Compound	Space group	Method	Result
CoTi6O12	P-1	ML-r2SCAN+U	predicted band gap 0.42 eV
Ti2CCl2/monolayer α-In2Se3 (tetrahedral In down) contact	-	ML-r2SCAN+rVV10	unrelaxed work of separation 0.22 J/m²
Y2InO4Br	Cmcm	ML-r2SCAN	hole mass 2.48 m_e
C6H6Cl4Ag2S3	No. 4	ML-HSE06	predicted band gap 3.27 eV